Estimates from a network trained on simulations for real and hypothetical materials (not simulated directly)

According to ML-r2SCAN, BaLa₂Ga₁₀Ag₅ (Cmcm) has a volume of 20.7 Å³/atom.

At the ML-r2SCAN level, SrAu4Si2 (Cmmm) shows an interband ε2 (0.75 eV) of 23.4.

According to ML-r2SCAN, Ag4Zn3Ga4 (Pmmm) has an elastic constant (C33) of 118 GPa.

According to ML-r2SCAN, Al₂GeO₅ (P1̄) has a hole polaron mass of 8.8 m_e.

At the ML-r2SCAN level, Mg₃Ge₂Sb₂H₂O₁₁ (C2/c) shows an estimated least direct gap of 3.69 eV.

At the ML-r2SCAN level, Sc5GaAg4 (P4/mmm) shows a mean sound speed of 2.70 km/s.

At the ML-r2SCAN level, MgZr₂Ag (P4mm) shows a reflectance (633 nm) of 62.4 %.

At the ML-r2SCAN+U+rVV10 level, Mn2PdO6 (P-31m) (at 300 K) shows a heat capacity weighted anharmonic linewidth percent of frequency of 0.31.